Estimated by a model fitted to DFT

At the ML-r2SCAN+rVV10 level, a Gd$_{2}$BiO$_{2}$ (101)/TbHg (100) stack shows a work of separation W$_{sep}$ of 2.16 J m⁻².
At the ML-r2SCAN+rVV10 level, a NdCd (110)/TiAl (110) stack shows a work of separation W$_{sep}$ of 2.24 J m⁻².